Estimated by a model fitted to DFT

* diamond-cubic Ge (Fd-3m), Ag on Ge's site next to Sn on Ge's site: ML-HSE06 hybrid DFT complex binding energy for (Ag_Ge–Sn_Ge)′′ formed from Ag_Ge′′ + Sn_Ge× (positive means attraction) 0.01 eV
* Cu2O (Pn-3m), N migration by the interstitial mechanism, cuprite, charge 0: ML-estimated r2SCAN meta-GGA migration barrier 0.83 eV
* aluminum, vacancy-mediated phosphorus diffusion on the aluminum sublattice: ML-estimated r2SCAN meta-GGA migration barrier 0.95 eV
* InGaZnO4 (P2/m), Na on Zn's site next to interstitial Cr, an ordered alloy: estimated HSE06 hybrid DFT (remark: shallow levels aren't counted) (+2/+3) level relative to the valence band maximum 0.4 eV